These calculated values have been blurred a little, so none is exact

| Formula | Space group | System | Functional | Remark | Result |
|---|---|---|---|---|---|
| monoclinic HfO2 | - | substitutional Ba on the Hf sublattice paired with a H interstitial | approximate HSE06 | the host may rearrange around Ba_Hf(0) | neutral complex dissociation energy 4.67 eV |
| monoclinic zirconium(IV) oxide | - | migration of the vanadium interstitial, q = +5 | approximate r2SCAN meta-GGA | - | migration energy barrier along the [1 0 1] direction 2.32 eV |
| α-Al2O3 | - | Si on Al's site | approximate HSE06 | some electrons of Si_Al(-2) may be the host's own | -1/-2 charge-state transition energy above the VBM 7.92 eV |
| diamond cubic Si | Fd-3m | interstitial Li next to interstitial O | approximate HSE06 | - | binding energy (positive if they attract) (Fermi level at mid-gap) 0.66 eV |
| wurtzite GaN | P63mc | nearest-neighbor pair of a missing Ga atom and Ca in place of one Ga atom | approximate HSE06 | the host may rearrange around Ca_Ga–v_Ga(-1); Ca_Ga–v_Ga can rearrange into a lower defect | energy lowering upon pairing, Ca_Ga(-1) + v_Ga(0) → Ca_Ga–v_Ga(-1) 0.77 eV |
| 4H-SiC | P63mc | nearest-neighbour configuration of the Sc-on-Si substitution and Be substituting for Si | approximate HSE06 | Be_Si–Sc_Si can rearrange into a lower defect | transition level above valence band (-1/-2) 0.92 eV |